Estimated by a model fitted to DFT

Compound, Space group, Case, Theory, Migration barrier [eV]
GeO2, P3121, "Pt migration by the interstitial mechanism, α-quartz, charge +1", ML-predicted r2SCAN meta-GGA, 0.71
bixbyite Sc₂O₃, Ia3̄, "diffusion of interstitial Co, 2+ charge state", ML-predicted HSE06 hybrid DFT, 1.4
SiC, F-43m, "Lu migration by the vacancy mechanism, 3C, on Si's site, paired with a vacancy of Si, charge +3", ML-predicted HSE06 hybrid DFT, 5.99
diamond-cubic Si, Fd3̄m, "Fe–vacancy pair moving on the Si sublattice, 1+ charge state", ML-estimated HSE06 hybrid DFT, 1.48
orthorhombic YF₃, Pnma, "Te–vacancy pair moving on the F sublattice, neutral charge state", ML-estimated r2SCAN meta-GGA, 1.78
zincblende ZnTe, F4̄3m, "diffusion of interstitial Sn, 2- charge state", ML-estimated r2SCAN meta-GGA, 1.05
garnet Al₅Y₃O₁₂, Ia3̄d, "diffusion of interstitial I, 3+ charge state", estimated r2SCAN meta-GGA, 1.49
ZnS, F-43m, "Be migration by the vacancy mechanism, zinc-blende, on Zn's site, paired with a vacancy of Zn, charge -2", ML-HSE06 hybrid DFT, 1.54
wurtzite GaN, P6₃mc, "P–vacancy pair moving on the N sublattice, 1- charge state", ML-estimated HSE06 hybrid DFT, 4.47
rhombohedral AlLaO₃, R3̄c, "diffusion of interstitial S, 2+ charge state", ML-predicted r2SCAN meta-GGA, 1.64
wurtzite BeO, P6₃mc, "Se–vacancy pair moving on the O sublattice, 2+ charge state", surrogate r2SCAN meta-GGA, 4.22
ZrO2, P21/c, "vanadium migration by the interstitial mechanism, monoclinic, charge +5", ML-r2SCAN meta-GGA, 2.01